Pt7VTi2P3(116) (space group I-4m2) / ML-RPBE / adsorption energy of H by RPBE -0.3 eV
Zr4P3S(0001) (space group R-3m) / ML-RPBE / adsorption energy of H by RPBE -0.6 eV